# Predictions of a model fitted to DFT for known or invented materials (not simulated directly)

[ML-DFT (r2SCAN)] Ag4Mg2ScY (space group R-3m, #166): unscreened plasma frequency = 5.05 eV
[an ML model of the study of adsorption in HSE06+D4 (starting from r2SCAN's structures)] LaMn7O12 (space group C2/m), (100) surface: OH adsorption energy (HSE06+D4) = 0.04 eV
[ML-G0W0 with spin-orbit coupling] BaP3SnY (space group Cmcm, #63): estimated band-gap energy = 0.92 eV
[ML-r2SCAN with HSE06 band edges] Lu3Si5/4H-SiC (0001) metal-semiconductor junction (remark: this method failed a lab check): Schottky barrier Φ_n = 1.28 eV
[ML-r2SCAN+rVV10] CdInSbTe (space group R3m), neutral Te vacancy, Te-rich: E_form = 2.57 eV
[ML-r2SCAN+rVV10 with HSE06 band edges] F-43m LiAlGe(110) on P-3m1 BaMg2Sb2(10-11): valence band lineup (LiAlGe measured from BaMg2Sb2) = 0.68 eV
[ML-hybrid DFT (HSE06)] Ba2BiDySe6 (space group C2/m, #12) (remark: 4f levels left out): estimated band-gap energy = 1.01 eV
[ML-r2SCAN+rVV10] HfS2 monolayer supported on As (0001): ideal work of separation (unrelaxed) = 0.28 J m-2
[ML-r2SCAN with hybrid band edges] GaN covered by a-B0.8Al0.2O1.29N0.14 (remark: a learned potential made the glass; this method failed a lab check): CBO (B0.8Al0.2O1.29N0.14 minus GaN) = 4.32 eV
[ML-DFT (r2SCAN)] Al2NPtTi2(010) surface (space group Cmcm, #63): electron work function = 3.85 eV
[ML-r2SCAN with HSE06 band edges] N2Na8Te (space group I41md, #109), cerium incorporated on the sodium sublattice (remark: further charges may be stable): trap level E_t − E_v (0/-) = 2.03 eV
[ML-DFT (r2SCAN)] Rb2CuP (space group Cmcm): optical permittivity ε_opt = 5.70
[ML-DFT (r2SCAN)] Cr3Si/ZnS (001) metal-semiconductor junction: interfacial energy σ = 1.95 J m-2
[ML-BEEF-vdW, on RPBE's structures] Cu2GeNi2Zn3(100) surface (space group Pmmn, #59): BEEF-vdW-computed energy of adsorption for CO = -1.14 eV
[ML-hybrid DFT (HSE06)] MgZn2Se3 (space group Cmc21): estimated band-gap energy = 2.89 eV
[ML-DFT (r2SCAN)] Mg2TiNbO5N (space group Pbca), (111) surface: surface energy γ = 1.28 J m-2
[ML-r2SCAN with HSE06's shift] amorphous Sb40Ag7Se53 (remark: a learned potential made the glass; this method failed a lab check): estimated optical band gap (Tauc) = 1.10 eV
[ML-r2SCAN+D3] amorphous Ga9Ge10As13Te68 (remark: a learned potential made the glass): energy of formation per atom = 0.00 eV per atom
[ML-DFT (r2SCAN)] Mg (space group I4/mmm, #139), isolated Al solute atom: dissolution energy from the elemental solute = 0.00 eV
[ML-DFT (r2SCAN)] Bi2O6Ru (space group C2/m, #12): electron effective mass m* = 1.94 m_e
[ML-BEEF-vdW, on RPBE's structures] TaB2 (space group P6/mmm), (10-11) surface: BEEF-vdW-computed energy of adsorption for CO = -1.17 eV
[ML-r2SCAN+rVV10] Cl2CsI2 (space group Pnma, #62): electron effective mass m* = 2.8 m_e
[ML-DFT (r2SCAN)] N8Si5Sr2 (space group Cc, #9): average linear thermal expansion coefficient at 300 K = 3.4 ppm/°C
[ML-r2SCAN+rVV10] tetragonal CdZnTe2 (112) [zincblende (110)]/cubic RbHgF3 (110) (remark: this method failed a lab check): W_sep = 0.86 J m-2